Surrogate-model predictions

The Li_Ga-Naᵢ complex in β-gallium sesquioxide in C2/m was studied in ML-HSE06, where its association energy (positive means attraction) for (Li_Ga-Naᵢ)⁺² formed from Li_Ga⁺¹ + Naᵢ⁺¹ equals 0.28 eV.

Within ML-HSE06, the C_As-Ga_As complex in cubic gallium monoarsenide is found to have an association energy (positive means attraction) for (C_As-Ga_As)⁻² formed from C_As⁻¹ + Ga_As⁻¹ of -0.11 eV.